The following values are all machine-learning estimates of the named functional's results, rather than calculations or measurements. Some random noise has been added.

At the ML-predicted r2SCAN level, the segregation energy for substitutional Al in the interfacial region of Os/Ge(001) (remark: an idealized interface) is -0.6 eV.
Q: What is the ML-predicted r2SCAN dopant segregation energy (best interface site relative to the semiconductor interior, negative if the interface is preferred) for the amorphous Y2Zr2O7/Si3Ge(001) heterointerface hosting the Au interstitial (remark: an idealized interface; a learned potential made the glass)? A: about -1.84 eV.
System: substitutional C at the interface of Si(110) with an overlayer of ZrW2 (remark: an idealized interface); functional: ML-predicted r2SCAN; segregation energy (energy change on moving the dopant from inside the semiconductor to its most stable interface site): -0.94 eV.
Applied to Be on a host lattice site at the interface between ScCu (relaxed from COD 1523972) and Si(001) (remark: an idealized interface), ML-predicted r2SCAN gives the interface segregation energy as -2.5 eV.
The short answer is that the ML-predicted r2SCAN dopant segregation energy for a single Hf interstitial at the interface of SiGe(110) with an overlayer of ScGe (remark: an idealized interface) is -1.4 eV.
Note on the ScRh (relaxed from COD 2310892)/SiGe(110) heterointerface hosting substitutional Zn (remark: an idealized interface): dopant segregation energy with ML-predicted r2SCAN is -0.9 eV.
The entry for a substitutional P atom at the Cu/Si(111) interface (remark: an idealized interface) records the ML-predicted r2SCAN segregation energy (final minus initial energy as the dopant leaves the semiconductor interior for the best interface site) as -0.55 eV.
The entry for Te occupying one Si site placed at the Cd (hcp)-on-Si(111) interface (remark: an idealized interface) records the ML-predicted r2SCAN best-site segregation energy (interface minus semiconductor interior) as about -2.07 eV.
The ML-predicted r2SCAN data give the interfacial segregation energy for the Al_i defect in the interfacial region of Rh2Ge (Co2Si type)/Si(001) (remark: an idealized interface) as -3.99 eV.
ML-predicted r2SCAN puts the energy of segregation (dopant at the optimal interface site minus dopant in the semiconductor) for an interstitial vanadium atom at the ZrSi2/SiGe(110) interface (remark: an idealized interface) at -2.0 eV.
The short answer is that the ML-predicted r2SCAN segregation energy (minimum dopant energy over interface sites minus its energy within the semiconductor) for HfGe2 on Si(110) with Al at a site normally held by Si at the interface (remark: an idealized interface) is -1.1 eV.
Q: What is the ML-predicted r2SCAN segregation energy (dopant energy at the best interface site minus that inside the semiconductor) for the Fe interstitial sitting between the Ti3Pt5 (relaxed from COD 1522192) film and the Si(110) surface (remark: an idealized interface)? A: -2.19 eV.
